These calculated values have been blurred a little, so none is exact

## monoclinic ZrO2, single Zr vacancy and Ti occupying one Zr site side by side
approximate HSE06 results
remark: the host may rearrange around Ti_Zr–v_Zr(-2); Ti_Zr–v_Zr can rearrange into a lower defect; the host may rearrange around v_Zr(-2); v_Zr can rearrange into a lower defect
energy gain upon Ti_Zr(0) + v_Zr(-2) → Ti_Zr–v_Zr(-2): 0.7 eV

## α-Al2O3, Hf substituting for Al adjacent to the Al vacancy
approximate HSE06 results
remark: v_Al can rearrange into a lower defect
binding energy for Hf_Al(+1) + v_Al(-2) → Hf_Al–v_Al(-1): 1.15 eV

## bulk 2H-MoS2, S vacancy beside C substituting for S
approximate HSE06 results
pair binding energy for a Fermi level at the conduction band's bottom: 0.39 eV

## orthorhombic Si2N2O, F substituting for O in the first coordination shell of the H interstitial
approximate HSE06 results
energy lowering upon pairing, F_O(+1) + H_i(+1) → F_O–H_i(+2): -0.83 eV

## zinc-blende GaAs, As_Ga-Te_As complex
approximate HSE06 results
complex binding energy for total charge 0: 0.43 eV

## germanium, nearest-neighbour configuration of a single As atom replacing Ge and one S atom in place of a host Ge atom
approximate HSE06 results
binding energy (positive if they attract) (between neutral defects): 1.2 eV

## InGaZnO4 (P2/m), Mg on Zn's site next to Sn on In's site, an ordered alloy
approximate HSE06 results
energy released by the reaction Mg_Zn(0) + Sn_In(+1) → Mg_Zn–Sn_In(+1): 0.03 eV

## wurtzite ZnO (P63mc), sulfur in place of one oxygen atom next to a missing oxygen atom
approximate HSE06 results
pair binding energy for a Fermi level at the conduction band's bottom: 0.3 eV

## zinc-blende InP, Mg_In-Si_In complex
approximate HSE06 results
binding energy of the complex formed via Mg_In(-1) + Si_In(+1) → Mg_In–Si_In(0): 0.04 eV

## HfO2 (Pca21), nearest-neighbour configuration of an empty Hf lattice site and a single Ti atom replacing Hf
approximate HSE06 results
remark: Ti_Hf–v_Hf(-4) may not be converged; Ti_Hf–v_Hf can rearrange into a lower defect; v_Hf(-4) may not be converged; v_Hf can rearrange into a lower defect
binding energy at E_F = mid-gap: -0.06 eV

## wurtzite AlN (P63mc), one Zr atom in place of a host Al atom and substitutional C on the N site side by side
approximate HSE06 results
remark: C_N–Zr_Al(+4) may not be converged; C_N(+5) may not be converged
binding energy with the Fermi level at the valence band's top: -1.16 eV

## SiGe, ordered as zinc blende (the real alloy is random), vacancy of Ge next to interstitial H
approximate HSE06 results
remark: v_Ge–H_i(0) can rearrange into a lower defect; v_Ge(0) can rearrange into a lower defect
binding energy with pair and constituents neutral: 2.77 eV

## c-Si, Zn on Si's site next to interstitial C
approximate HSE06 results
remark: Zn_Si–C_i(0) can rearrange into a lower defect; Zn_Si–C_i(0) has rearranged away from the named sites; the host may rearrange around Zn_Si–C_i(0); Zn_Si–C_i can rearrange into a lower defect
charge-neutral pair binding energy: 1.73 eV

## rhombohedral LaAlO3, nearest-neighbour configuration of the La vacancy and substitutional F on the O site
approximate HSE06 results
binding energy with the Fermi level at the conduction band's bottom: 1.19 eV

## beta-Si3N4 (P63/m), Mg_Si-Ti_Si complex
approximate HSE06 results
charge-conserving binding energy for Mg_Si(-2) + Ti_Si(0) → Mg_Si–Ti_Si(-2): -0.19 eV

## alpha-quartz SiO2 (P3221), Ge_Si substitutional defect next to Hf substituting for Si
approximate HSE06 results
binding energy in the neutral charge state: -0.35 eV

## β-Ga2O3, nearest-neighbour pair of C on the O sublattice and Ge on the Ga sublattice
approximate HSE06 results
pair binding energy at total charge -1: 1.61 eV

## hexagonal GaN, Si_Ga-Si_Ga pair
approximate HSE06 results
binding energy (positive if they attract) (between neutral defects): -0.41 eV

## argutite (GeO2), Ga on the Ge sublattice next to Si occupying one Ge site
approximate HSE06 results
reaction energy gain for Ga_Ge(0) + Si_Ge(0) → Ga_Ge–Si_Ge(0): 0.5 eV

## Hf0.5Zr0.5O2 in hafnia's polar orthorhombic form, with Hf and Zr in alternate (001) planes, substitutional Ta on the Hf sublattice next to the Hf vacancy
approximate HSE06 results
remark: v_Hf can rearrange into a lower defect
pair binding energy (Ta_Hf(+1) + v_Hf(-2) → Ta_Hf–v_Hf(-1)): 0.9 eV

## h-BN (P63/mmc), C_B-V_B complex
approximate HSE06 results
remark: v_B(-3) may not be converged; v_B can rearrange into a lower defect
binding energy at E_F = the conduction band's bottom: 1.69 eV

## 4H-SiC, first-neighbour pair formed by P substituting for Si and the O_i defect
approximate HSE06 results
neutral complex dissociation energy: 0.44 eV

## cubic CdTe, nearest-neighbor pair of a missing Cd atom and a Ga_Cd substitution
approximate HSE06 results
binding energy (positive if they attract) (Fermi level at the conduction band's bottom): 0.81 eV

## zinc-blende GaP (F-43m), Te_P-Zn_Ga pair
approximate HSE06 results
binding energy of the complex formed via Te_P(+1) + Zn_Ga(-1) → Te_P–Zn_Ga(0): 0.34 eV

## tetragonal SrTiO3 (I4/mcm), La_Sr-Mg_Ti pair
approximate HSE06 results
remark: sensitive to the host's soft mode; the perfect host can distort, which the reference lacks; the host may rearrange around La_Sr–Mg_Ti(+1); the host may rearrange around Mg_Ti(0)
fixed-charge binding energy (q = +1): -0.16 eV

## B1 MgO, nearest-neighbour pair of the B-on-Mg substitution and a single B atom replacing Mg
approximate HSE06 results
pair binding energy (B_Mg(+1) + B_Mg(+1) → B_Mg–B_Mg(+2)): 0.55 eV

## hexagonal La2O3, Y on La's site next to a vacancy of O
approximate HSE06 results
complex binding energy, Y_La(0) + v_O(0) → Y_La–v_O(0): 0.31 eV

## diamond, substitutional Sn on the C site and a single S atom replacing C side by side
approximate HSE06 results
remark: S_C–Sn_C(-2) has rearranged away from the named sites; the host may rearrange around S_C–Sn_C(-2); S_C–Sn_C(-2) may not be converged
stabilization energy of the pair in S_C(-1) + Sn_C(0) + e⁻ → S_C–Sn_C(-2): 2.44 eV

## rutile TiO2 (P42/mnm), Mg on the Ti sublattice next to a single Ga atom replacing Ti
approximate HSE06 results
remark: sensitive to the host's soft mode
binding energy (positive if they attract) (Ga_Ti(-1) + Mg_Ti(-2) → Ga_Ti–Mg_Ti(-3)): -0.6 eV

## HfSiO4 (I41/amd), vacancy of O next to a vacancy of Si
approximate HSE06 results
remark: the host may rearrange around v_O–v_Si(+1); v_O–v_Si can rearrange into a lower defect; v_Si can rearrange into a lower defect
binding energy (positive if they attract) (v_O(+2) + v_Si(-1) → v_O–v_Si(+1)): 4.69 eV